ML estimates for possibly hypothetical materials

Calculations on a (11-21)-oriented surface of trigonal In2TeY in P-3m1 with ML-r2SCAN+rVV10 yield a surface energy of 0.56 J/m².

Calculations on the (001) surface of Sc8Hf2N9 in P-1 with ML-r2SCAN yield a surface energy of 1.52 J/m².

Calculations on the (0001) surface of K2ScSb3Se4 in R-3m with ML-r2SCAN+rVV10 yield a surface energy of 0.36 J/m².

Calculations on a (100)-oriented surface of Ni2O4Si spinel with ML-r2SCAN+rVV10 yield a surface energy of 2.00 J/m².